Ti3Ba/a-Al2O3 interface | ML-r2SCAN (remark: a learned potential made the glass) | rigid work of separation 2.2 J m⁻²
F-43m InAs(110) on Cmcm InPO4(001) | ML-r2SCAN+rVV10 with HSE06 band edges | valence band offset ΔEv (positive if lower in InPO4) 2.0 eV